# Neural-network predictions for possibly hypothetical materials (not calculations)

Within ML-r2SCAN+rVV10 and r2SCAN, CaGeS₂ in #6 is found to have a largest harvesting figure of 3.32 GPa.
Within ML-r2SCAN, Na12S4ICl3 in R3 is found to have a largest harvesting figure of 0.82 GPa.
Sr6Nb2O11 in P1 was studied in ML-r2SCAN, where its largest harvesting figure equals 0.33 GPa.
PoTiO₄ in #18 was studied in ML-r2SCAN, where its largest harvesting figure equals 3.27 GPa.